Within ML-r2SCAN + SOC, Rh2MoO6 in Pbca is found to have a CB spin-splitting coefficient α of 0.0000 eV Å. Within ML-r2SCAN + SOC, C$_{36}$H$_{30}$I$_{2}$P$_{2}$Pd in P$\bar{1}$ is found to have a CB spin-splitting coefficient α of 0.0000 eV Å. Within ML-r2SCAN + SOC, NOF$_{3}$ in P6$_{3}$mc is found to have a CB spin-splitting coefficient α of 0.0234 eV Å. La$_{3}$TaV$_{2}$O$_{12}$ in P1 was studied in ML-r2SCAN + SOC, where its CB spin-splitting coefficient α equals 0.0741 eV Å.